Task: estimate the ML-r2SCAN result for NiHf3S6 in R3 (temperature: 300).
Answer: isotopically pure average lattice thermal conductivity at 300 K (r2SCAN, BTE) 4.2 W/mK

Task: estimate the ML-r2SCAN+rVV10 result for monoclinic Sn6Cu3Al8Sb2P15 in C2.
Answer: isotopically pure average lattice thermal conductivity at 300 K (r2SCAN, BTE) 6.8 W/mK

Q: What does ML-r2SCAN+U give for orthorhombic VGeS2F5 in Pna21 (at 300 K)?
A: The isotopically pure κph is 1.12 W/mK.

Q: What does ML-r2SCAN give for NaPN2 in I-42d (at 300 K)?
A: The isotopically pure κph is 18.7 W/mK.

Task: estimate the ML-r2SCAN result for Sr3La4O9 in Cc.
Answer: isotopically pure average lattice thermal conductivity at 300 K (r2SCAN, BTE) 1.79 W/mK

Q: What does ML-r2SCAN+rVV10 give for orthorhombic MnZn3S4 in Pmn21 (at 300 K)?
A: The isotopically pure κph is 21.3 W/mK.

Q: What does ML-r2SCAN+D4 give for monoclinic InSrAsS4 in P21/m?
A: The isotopically pure average lattice thermal conductivity at 300 K (r2SCAN, BTE) is 0.79 W/mK.

Task: estimate the ML-r2SCAN result for RbCa4As3 in P4/mmm (at 300 K).
Answer: isotopically pure κph 1.69 W/mK